These calculated values have been blurred a little, so none is exact

Calculations on substitutional La on the Zr site in the first coordination shell of F substituting for O in HfZrO4 (Pc) (an ordered alloy) with approximate HSE06 yield a thermodynamic +1/0 level above the valence band of 0.71 eV.
With approximate HSE06, we obtain for a complex of substitutional Zn on the Al sublattice and a V_Al vacancy in alpha-Al2O3 (R-3c) (remark: Zn_Al–v_Al can rearrange into a lower defect; v_Al can rearrange into a lower defect) a binding energy associated with Zn_Al(-1) + v_Al(-2) → Zn_Al–v_Al(-3) of -0.48 eV.
Calculations on a nearest-neighbor pair of a vacant oxygen site and a Mg_Si substitution in alpha-quartz SiO2 (P3221) with approximate HSE06 yield a ε(-1/-2) − E_V of 5.31 eV.
With approximate r2SCAN, we obtain for Ga(Ca) diffusing via V(Ca) carrying total charge -1 in CaF2 (Fm-3m) (fluorite-type) a migration barrier (in all three dimensions) of 1.8 eV.
With approximate r2SCAN, we obtain for diffusing Mo interstitials in charge state +2 in LiTaO3 (R3c) (rhombohedral, unpaired electrons: 2) an activation energy for migration (in all three dimensions) of 2.65 eV.
Calculations on the Si_Hf-Ti_Hf complex in hafnon (HfSiO4) with approximate HSE06 (remark: the host may rearrange around Si_Hf–Ti_Hf(+2); the host may rearrange around Si_Hf(+2)) yield an energy released by the reaction Si_Hf(+2) + Ti_Hf(0) → Si_Hf–Ti_Hf(+2) of 0.39 eV.
Calculations on a nearest-neighbor pair of a hydrogen atom at an interstitial site and a tin atom occupying a gallium site in crystalline InGaZnO4, with Ga and Zn ordered in rows with approximate HSE06 yield a complex binding energy with E_F at the conduction band's bottom of 0.19 eV.
With approximate r2SCAN, we obtain for mobile interstitial Br, q = -1 in zinc-blende CdTe a diffusion barrier (in all three dimensions) of 0.77 eV.
With approximate HSE06, we obtain for Fe at a Ga site next to an In_Ga substitution in wurtzite GaN a binding energy (positive if they attract) (Fe_Ga(0) + In_Ga(0) → Fe_Ga–In_Ga(0)) of 0.14 eV.
Calculations on a complex of B at a Si site and a Na atom at an interstitial site in diamond cubic Si (Fd-3m) with approximate HSE06 yield a binding energy (Fermi level at the valence band's top) of 0.19 eV.
Calculations on the C_O-N_O complex in β-Ga2O3 with approximate HSE06 yield a defect-pair binding energy for C_O(0) + N_O(-1) → C_O–N_O(-1) of 1.76 eV.
Calculations on Nb on the Hf sublattice as a nearest neighbour of a single Sr atom replacing Hf in monoclinic HfO2 (P21/c) with approximate HSE06 (remark: the host may rearrange around Nb_Hf–Sr_Hf(+2); a lower state of Nb_Hf–Sr_Hf(+2) may be missing; the host may rearrange around Sr_Hf(+1)) yield a charge-conserving binding energy for Nb_Hf(+1) + Sr_Hf(+1) → Nb_Hf–Sr_Hf(+2) of 0.19 eV.
Calculations on O on the Ge site paired with a Ge vacancy in charge state 0 in germanium with approximate HSE06 (remark: At the lowest form or the saddle a carrier is only weakly bound, and spreads over much of the supercell) yield a migration barrier (in all three dimensions) of 1.41 eV.
Calculations on Cl replacing an O atom paired with substitutional Sr on the Zr sublattice in monoclinic ZrO2 with approximate HSE06 yield a ε(+4/+3) measured down from the conduction band edge of 5.14 eV.
With approximate HSE06, we obtain for a vacancy on the N sublattice as a nearest neighbour of Si occupying one Al site in wurtzite AlN (P63mc) a binding energy associated with Si_Al(-1) + v_N(-2) → Si_Al–v_N(-3) of 2.45 eV.
With approximate HSE06, we obtain for the C monovacancy and the Sc-on-Si substitution side by side in 4H-SiC a pair binding energy for a Fermi level at the valence band's top of 2.1 eV.
With approximate HSE06, we obtain for a vacancy of Ge next to a vacancy of Si in SiGe, ordered as zinc blende (the real alloy is random) (remark: v_Ge–v_Si can rearrange into a lower defect) a E_C − ε(-1/-2) of 0.03 eV.
With approximate r2SCAN, we obtain for the Al interstitial [+3] in GaP (F-43m) (zinc-blende) a hopping barrier for long-range diffusion (in all three dimensions) of 1.35 eV.
Calculations on chlorine hopping via vacancies in BeO (P63mc) (wurtzite, on O's site, paired with a vacancy of O, charge +1) with approximate HSE06 (remark: At the highest saddle the closed shell isn't the lowest electronic state) yield a migration energy (within the (0 0 1) plane) of 5.49 eV.
Calculations on Ca on Y's site next to Ge on Y's site in bixbyite Y2O3 with approximate HSE06 yield a ε(0/-2) referenced to the valence band edge of 3.5 eV.
With approximate HSE06, we obtain for the 1NN complex of B occupying one N site with O substituting for N in h-BN a binding energy for all-neutral constituents of 2.78 eV.
With approximate r2SCAN, we obtain for Ga on Ti moving with a neighbouring V_Ti with charge -5 in rutile TiO2 (remark: The guest and the vacancy have formal charges of one sign, so they may repel, and be kept together only by the definition) a migration barrier (within the (0 0 1) plane) of 1.76 eV.
Calculations on an extra O atom between lattice sites immediately neighbouring an extra H atom between lattice sites in hexagonal La2O3 (P-3m1) with approximate HSE06 yield a +2/+1 level below the conduction band minimum of 5.12 eV.
With approximate HSE06, we obtain for the S_C-Sn_C pair in diamond a (+2/+1) level measured from the valence band maximum of 1.9 eV.